Estimates for ideal, clean interfaces

[ML-estimated r²SCAN+rVV10] TiO2(100) (P42/mnm) deposited on cubic CsHgF3(100): work of separation (WoS) = 0.93 J/m2
[ML-estimated r²SCAN+rVV10] Im-3m Na(111) on R-3m Ti8C5(0001): work of separation (WoS) = 1.34 J/m2
[ML-estimated r²SCAN+rVV10] P4/nmm PaAs2(001) on P4/nmm CaHCl(001) (remark: this method failed a lab check: work of separation): work of separation (WoS) = 0.67 J/m2
[ML-estimated r²SCAN+rVV10] tetragonal FeNi(101) deposited on monoclinic As2Se3(010) (remark: this method failed a lab check: work of separation): work of separation (WoS) = 1.78 J/m2
[ML-estimated r²SCAN+rVV10] Fm-3m DyH2(111) on I4/mmm In(101): work of separation (WoS) = 1.41 J/m2
[ML-estimated r²SCAN+rVV10] monoclinic Nb6C5(11-1) deposited on cubic TiRu(100): work of separation (WoS) = 4.48 J/m2
[ML-estimated r²SCAN+rVV10] tetragonal Nb5Ge3(110) deposited on Chevrel-phase Mo3Te4(10-11): work of separation (WoS) = 1.88 J/m2
[ML-estimated r²SCAN+rVV10] OsB2(110)–NiAl(110) interface (remark: this method has passed no lab check, and failed one on pairs that react): interfacial cleavage energy = 3.46 J/m2
[ML-estimated r²SCAN+rVV10] P63/mmc V2AlC(0001) on P42/mnm MoO2(101): work of separation (WoS) = 4.25 J/m2
[ML-estimated r²SCAN+rVV10] hexagonal Zn(0001) deposited on orthorhombic Nb5B6(010): work of separation (WoS) = 3.41 J/m2
[ML-estimated r²SCAN+rVV10] monoclinic In2Ge2O7(010) deposited on trigonal SnS2(0001): work of separation (WoS) = 0.34 J/m2
[ML-estimated r²SCAN+rVV10] P-421c Pd4Se(100) on Pm-3m LaPb3(100): work of separation (WoS) = 2.94 J/m2
[ML-estimated r²SCAN+rVV10] Cmcm HfGe2(010) on C2/c BiVO4(11-1) (remark: this method failed a lab check: work of separation): work of separation (WoS) = 1.47 J/m2
[ML-estimated r²SCAN+rVV10] monoclinic Ga2O3(100) deposited on cubic Mg3NF3(100): work of separation (WoS) = 1.9 J/m2
[ML-estimated r²SCAN+rVV10] P4/mmm MnIr(101) on Pmmn Cu3Sn(100): work of separation (WoS) = 3.43 J/m2
[ML-estimated r²SCAN+rVV10] orthorhombic AuSn4(110) deposited on hexagonal Hf(10-10): work of separation (WoS) = 2.88 J/m2
[ML-estimated r²SCAN+rVV10] orthorhombic Cr3C2(100) deposited on tetragonal Bi2OS2(001) (remark: this method failed a lab check: work of separation): work of separation (WoS) = 2.43 J/m2
[ML-estimated r²SCAN+rVV10] rock-salt LaBi(100) deposited on tetragonal LaOCl(001) (remark: this method failed a lab check: work of separation): work of separation (WoS) = 0.31 J/m2
[ML-estimated r²SCAN+rVV10] orthorhombic Ru4Si3(001) deposited on tetragonal TiAl(110): work of separation (WoS) = 4.04 J/m2
[ML-estimated r²SCAN+rVV10] CaFe2O4-type SrIn2O4(001) deposited on α-ThSiO4(110): work of separation (WoS) = 1.5 J/m2
[ML-estimated r²SCAN+rVV10] SrSnO3(001)–Ca(111) interface (remark: this method failed a lab check: a work of adhesion's change between two substrates): interfacial cleavage energy = 3.34 J/m2
[ML-estimated r²SCAN+rVV10] CsCl-type NdHg(100) deposited on trigonal HfS2(0001) (remark: this method failed a lab check: work of separation): work of separation (WoS) = 2.07 J/m2
[ML-estimated r²SCAN+rVV10] tetragonal CdZnTe2(001) [zincblende (100)] deposited on tetragonal AgLaOS(001): work of separation (WoS) = 1.11 J/m2
[ML-estimated r²SCAN+rVV10] hexagonal LaGa2(0001) deposited on β-W(111): work of separation (WoS) = 4.71 J/m2
[ML-estimated r²SCAN+rVV10] AgMg(110) on NbO(110) (niobium monoxide structure) (remark: this method has passed no lab check, and failed one on pairs that react): interfacial cleavage energy = 2.15 J/m2
[ML-estimated r²SCAN+rVV10] I4/mmm Pa(110) on P4/mmm MnPt(101): work of separation (WoS) = 3.84 J/m2
[ML-estimated r²SCAN+rVV10] hexagonal NiSb(10-11) deposited on orthorhombic Sr2In2O5(100) (remark: this method failed a lab check: work of separation): work of separation (WoS) = 1.99 J/m2
[ML-estimated r²SCAN+rVV10] hexagonal WSe2(0001) deposited on β-Ag2MoO4(111): work of separation (WoS) = 0.5 J/m2
[ML-estimated r²SCAN+rVV10] Fm-3m Ni(100) on R-3m NaLuS2(0001) (remark: this method failed a lab check: work of separation): work of separation (WoS) = 0.5 J/m2
[ML-estimated r²SCAN+rVV10] MAX-phase Ti2AlN(0001) deposited on monoclinic Ga2Se3(010) (remark: this method failed a lab check: work of separation): work of separation (WoS) = 2.77 J/m2
[ML-estimated r²SCAN+rVV10] cubic AlP(111)B deposited on cubic AlAs(111)A: work of separation (WoS) = 2.83 J/m2
[ML-estimated r²SCAN+rVV10] cubic HfW2(100) deposited on grossite CaAl4O7(110) (remark: this method failed a lab check: work of separation): work of separation (WoS) = 2.72 J/m2